Properties predicted by machine learning for materials that may not exist.

[ML-r2SCAN+rVV10] single-layer PdS2 in contact with Mo(111): Wad (unrelaxed) = 5.35 J m⁻²
[ML-r2SCAN+rVV10] single-layer phosphorene in contact with ZrTe2: Wad (unrelaxed) = 0.28 J m⁻²